ML estimates for known or invented materials (not simulated directly):

V2AlC(0001)/NiSi(011) stack by ML-r²SCAN+rVV10 (remark: this method failed a lab check) -> work of separation (WoS) 4.4 J/m2
SrHf0.75Ge0.25O3/Sr0.5Pb0.5SnO3 on BiScO3(001) by an ML model of a dielectric-dependent hybrid + SOC (remark: this method failed a lab check) -> conduction band lineup (Sr0.5Pb0.5SnO3 measured from SrHf0.75Ge0.25O3) -2.4 eV
Hf3Ge2(110)/NaErS2(0001) stack by ML-r²SCAN+rVV10 (remark: this method failed a lab check) -> work of separation (WoS) 0.8 J/m2
Fe18Rh15W2Au3 [P2/m, No. 10], (111) slab by ML-DFT (r2SCAN) -> surface energy 2.2 J/m2
ordered Ba0.8Sr0.2In [P4/mmm, No. 123], (001) slab by ML-DFT (r2SCAN) -> surface energy 0.6 J/m2
Rh3PdSb2 [Pmc2_1, No. 26], (010) slab by ML-DFT (PBEsol) -> work function φ 4.7 eV
ordered Zn0.5Cd0.5S [P-4m2, No. 115], diffusion of interstitial Cd, ion charge: 2, path: the easiest by ML-HSE06 on a learned potential's paths -> activation energy for migration 0.5 eV
CoPt in contact with ZrO2, with 2 O/nm² at the interface by ML-DFT (r2SCAN) (remark: a learned potential made the glass) -> unrelaxed W_sep 2.2 J/m2